Within ML-r²SCAN+rVV10, monolayer SnSe on Pt3Sn(111) is found to have a unrelaxed work of separation of 1.59 J/m².
Na₃La₃(BO₃)₄(101̄0) [P6₃mc] was studied in ML-r²SCAN+rVV10, where its ionization potential equals 4.72 eV.
Within ML-r2SCAN, the (212) surface of Sc3NbC2O2 [P4/mmm] is found to have a work function of 2.52 eV.
Ba₂Pt₃Sn [R3̄m] was studied in ML-r²SCAN, from the Fermi surface, where its mean plasma frequency equals 4.44 eV.
KNbO3/CaTiO3 on SrTiO3(001) was studied in an ML model of a dielectric-dependent hybrid with spin–orbit coupling (remark: this method failed a lab check), where its hole barrier from the first layer into the second equals -0.06 eV.
Within ML-r2SCAN, Ba2SrMg [Cmcm] is found to have an estimated band gap of 0.00 eV.
Within ML-r2SCAN, Zr₁₂In₃Cu₃Ru₂ [Cmmm] is found to have a formation energy of -0.30 eV per atom.
the junction between BaTi₀.₇₅Sn₀.₂₅O₃ and PbSnO₃ on BaSn₀.₂₅Ti₀.₇₅O₃(001) was studied in an ML model of a dielectric-dependent hybrid with spin–orbit coupling (remark: this method failed a lab check), where its electron barrier from the first layer into the second equals 0.20 eV.
Sr₂Ga₃Nb₅ [Ibam] was studied in ML-r2SCAN, where its plasma frequency equals 2.44 eV.
Sc₃Cu₂Ga₂ [Immm] was studied in ML-r2SCAN, where its plasma frequency equals 3.56 eV.
The (10-10) surface of RbWO3 [P63/mmc] was studied in ML-r2SCAN, where its work function equals 2.15 eV.
ZrIn₅Bi₃S(110) [P4̄3m] was studied in ML-r2SCAN, where its work function equals 4.08 eV.
Rb2K3NpO6 [C2/m] (at 300 K) was studied in ML-r2SCAN, where its isotopically pure lattice thermal conductivity equals 1.70 W/(m K).
a-TiSiB (atomic ratio Ti:Si:B = 14:81:5) was studied in ML-r2SCAN (remark: a learned potential made the glass), where its density equals 3.83 g/cm³.
P-3m1 SnS2(0001) on C2/c Bi2Se3O10(100) was studied in ML-r²SCAN+rVV10 with HSE06 band edges, where its valence offset (film less substrate) equals 1.65 eV.
Within an ML model of a dielectric-dependent hybrid with spin–orbit coupling, the junction between β-Al₁.₂₅In₀.₅Ga₀.₂₅O₃ and β-Al₀.₂₅In₀.₂₅Ga₁.₅O₃ on β-AlGaO₃(010) (remark: this method failed a lab check) is found to have a hole barrier from the first layer into the second of -0.13 eV.
Within ML-r2SCAN, a-Al₂O₃ with an AgPt overlayer, with 2 O/nm² at the interface (remark: a learned potential made the glass) is found to have a unrelaxed work of separation of 1.70 J/m².
Within ML-r2SCAN, a-SiO₂/ThO_x/a-HfO₂ (remark: a learned potential made the glass; this method failed a lab check; the HfO2 is largely crystalline) is found to have a threshold shift of -0.413 V.
Fe₃Co₆Ni₄RhSe₂₁ [Pc] was studied in ML-r2SCAN, where its shear modulus equals 48.6 GPa.
amorphous Al41Zr38Ga18Ti3 oxide was studied in ML-r²SCAN with HSE06's shift (remark: a learned potential made the glass; this method failed a lab check), where its estimated Tauc gap equals 4.89 eV.
Within ML-r²SCAN with HSE06 band edges, WB₂ in contact with β-Ga₂O₃ (001) (remark: this method failed a lab check) is found to have an electron barrier of 0.29 eV.
ZrC (100) on a BP (110) substrate was studied in ML-r²SCAN+rVV10 with HSE06 band edges (remark: this method failed a lab check), where its electron barrier equals 1.13 eV.
MgNi₅P₃(112) [Cmcm] was studied in ML-r2SCAN, where its work function equals 4.67 eV.
Si₉O₃N₁₀ [P6₃/m] was studied in ML-r2SCAN, where its bulk modulus equals 194 GPa.
Sr₃Ta₆O₁₁ [P3̄m1] was studied in ML-r²SCAN+rVV10, where its shear modulus equals 87 GPa.
PaVO₅(021) [Pma2] was studied in ML-r2SCAN, where its ionization potential equals 7.46 eV.
β-In0.5Ga1.5O3/β-Al1.5In0.5O3 on β-Al0.75Ga1.25O3(001) was studied in an ML model of a dielectric-dependent hybrid with spin–orbit coupling (remark: this method failed a lab check), where its hole barrier from the first layer into the second equals 0.40 eV.
Sr₃Ag₄Au₄ [Immm] was studied in ML-r2SCAN, where its bulk modulus equals 60 GPa.
Within ML-r²SCAN+rVV10 with HSE06 band edges, N on Se's site in MgZnTeSe [R3m] (in the growth that favours it most) (remark: further charges may be stable) is found to have a formation energy with Fermi level in mid gap of 0.90 eV.
Ag7Zn2 [P-62m] was studied in ML-r2SCAN, where its mean linear thermal expansion at 300 K equals 21.8 ppm/K.
Within ML-r²SCAN and r²SCAN+rVV10, Cs₃Rb₆Bi₂As [P1] is found to have an electronic permittivity of 6.45.
Within ML-r2SCAN, La₂IrCu₃(202̄1) [P6/mmm] is found to have a surface energy of 1.03 J/m².